Surrogate-model predictions

Task: estimate the estimated r²SCAN+rVV10 result for NaCl-type NdTe(100) on a B2 TiTc(110) substrate.
Answer: work of separation W_sep 2.41 J m⁻²

Q: What does estimated r²SCAN+rVV10 give for GaSe(0001) [P63/mmc] on an α-AlAsO4(0001) substrate?
A: The work of separation W_sep is 0.33 J m⁻².